- ML SnSe supported on HfTe₂: ML-r²SCAN+rVV10 with HSE06 band edges (remark: this method failed a lab check) n-SBH 1.44 eV
- ML BiOI supported on PdBi₂: ML-r²SCAN+rVV10 with HSE06 band edges (remark: this method failed a lab check) n-SBH -0.48 eV
- ML WSe₂ supported on Ti (0001): ML-r²SCAN+rVV10 with HSE06 band edges (remark: this method failed a lab check) n-SBH 0.75 eV
- ML Bi₂Te₃ supported on NbC (100): ML-r²SCAN+rVV10 with HSE06 band edges (remark: this method failed a lab check) n-SBH -0.86 eV